CoFI (P4/nmm); ML-r2SCAN and r2SCAN+rVV10; ε∞ 4.30
Ra2HfH8 (Imm2); ML-HSE06; estimated electronic band gap 3.60 eV
La2Au4InSn3 (P-4m2); ML-r²SCAN; estimated electronic band gap 0.00 eV
F-43m TiCoSb(110) on P63/mmc MoS2(0001); ML-r2SCAN+rVV10 (remark: this method failed a lab check); work of separation (WoS) 0.82 J/m2
Ca3ZnAu6In4 (Imm2), (010) surface plane; ML-r²SCAN; work function φ 3.89 eV
Y4Cu7Ge6 (Im-3m), Ge_Cu + Cu_Ge antisite pair, charge: 0; ML-r²SCAN; defect formation energy E_form of a closely spaced antisite pair 1.24 eV
Pb7PtCr8O32 (P1); ML-r²SCAN; effective mass of a hole (m*h) 8.2 m₀
Ba2AsCl (R-3m); ML-HSE06; estimated electronic band gap 1.71 eV
KNb(PO4)2 (C2/m); ML-r2SCAN+rVV10; estimated electronic band gap 3.05 eV
cobalt(IV) oxide (Pnnm); ML-r2SCAN, quasi-harmonic to first order; r²SCAN orientation-averaged coefficient of linear thermal expansion at 300 K 6.4 ppm/°C
amorphous Sr67Si33 oxide; ML-r2SCAN+rVV10 (remark: a learned potential made the glass); energy of formation from the elements -3.22 eV per atom
KAgRhTe (P-1), (001) surface plane; ML-r²SCAN; surface energy γ 0.27 J/m2
C2/m As2Te3(001) on a R-3m RbTbSe2(0001) substrate; ML-r2SCAN+rVV10 with HSE06 band edges (remark: 4f levels left out); VBO (As2Te3 − RbTbSe2) -0.47 eV
P-3m1 ZrTe2(0001)/I-42d ZnSnSb2(100) interface; ML-r2SCAN+rVV10 with HSE06 band edges (remark: this method failed a lab check); electron Schottky barrier 0.50 eV
BaSnTeO6 (P312), (0001) surface; ML-r²SCAN; VBM depth below vacuum 4.57 eV
NH4CsF2 (Pnma), Se on F's site; ML-DD-RSH-CAM (remark: further charges may be stable); (+1/0) donor level above the valence band 5.66 eV
Nd6Mn10Sb4O35 (Cmmm); ML-r2SCAN+U and HSE06; static dielectric constant ε0 16.0
YAgHfS4 (Imma); ML-HSE06; ε∞ 6.27
a-AuGaTeS (atomic ratio Au:Ga:Te:S = 26:13:57:4); ML-r2SCAN+D3 (remark: a learned potential made the glass); form. energy -0.36 eV per atom
P-4m2 HgCdTe2(100) [zincblende (110)] on a Pnma Na2S5(011) substrate; ML-r2SCAN+rVV10 with HSE06 band edges; VBO (HgCdTe2 − Na2S5) 0.71 eV
a-Si–Nb–Ti–B–O (18 at.% Si, 6.2 at.% Nb, 5.6 at.% Ti, 3 at.% B and 67.2 at.% O); ML-r2SCAN+rVV10 (remark: a learned potential made the glass); energy of formation from the elements -2.94 eV per atom
Sr2CaLaY2Re3O18 (P312); ML-r²SCAN; formation energy per atom -2.80 eV per atom
K in Rh at 600 K; ML-r²SCAN; ΔG_seg at grain boundaries -1.73 eV
Mg2Ni7Pt12 (P-6); ML-r²SCAN; formation energy per atom -0.27 eV per atom
GaHf2O4 (P1); ML-r²SCAN; estimated electronic band gap 0.00 eV
RhSb on top of GaAs(001); ML-r2SCAN with HSE06 band edges (remark: this method failed a lab check); electron Schottky barrier 0.76 eV
Mo(110)/diamond-type C(110); ML-r2SCAN+rVV10 (remark: this method failed a lab check); interfacial cleavage energy 5.64 J/m2
amorphous La47Si37Y16 oxide; ML-r²SCAN (remark: a learned potential made the glass); form. energy -3.47 eV per atom
Ir(001)/NaCl(001); ML-r2SCAN+rVV10 with HSE06 band edges; electron Schottky barrier 3.17 eV
a-Hf–Si–La–O (21.2 at.% Hf, 10.4 at.% Si, 2 at.% La and 66.3 at.% O); ML-r2SCAN+rVV10 (remark: a learned potential made the glass); energy of formation from the elements -3.48 eV per atom
Y(10-10)/single-layer SnS2 contact; ML-r2SCAN+rVV10 with HSE06 band edges (remark: this method failed a lab check); electron Schottky barrier 0.62 eV
Ti3Tc2Sn (P4/mmm), (001) surface plane; ML-RPBE; RPBE adsorption energy of OH -1.40 eV